Calculated results with some random noise added

4H-SiC, interstitial H atom complexed with a C vacancy | approximate hybrid DFT (HSE06) | E_bind for V(C)× + H(i)• → (V(C)-H(i))• (energy cost of separating the pair) 2.44 eV
polar orthorhombic HfO2 (Pca2_1), Ta-on-Hf substitution complexed with a La-on-Hf substitution | approximate hybrid DFT (HSE06) | E_bind for La(Hf)× + Ta(Hf)• → (La(Hf)-Ta(Hf))• (energy cost of separating the pair) 0.09 eV
zinc-blende GaAs (F-43m), Zn on Ga's site next to a vacancy of Ga | approximate hybrid DFT (HSE06) (remark: Zn_Ga–v_Ga can rearrange into a lower defect; v_Ga can rearrange into a lower defect) | E_bind for Zn(Ga)′ + V(Ga)′′ → (Zn(Ga)-V(Ga))′′′ (energy cost of separating the pair) -0.17 eV
alpha-Al2O3 (R-3c), Ge on Al's site next to N on O's site | approximate hybrid DFT (HSE06) | E_bind for Ge(Al)′ + N(O)′ → (Ge(Al)-N(O))′′ (energy cost of separating the pair) -0.37 eV
alpha-quartz SiO2 (P3221), Mg on Si's site next to interstitial H | approximate hybrid DFT (HSE06) (remark: the host may rearrange around Mg_Si–H_i(+2); the host may rearrange around Mg_Si(+1); a lower state of Mg_Si(+1) may be missing) | E_bind for E_F at the VBM (energy cost of separating the pair) 1.2 eV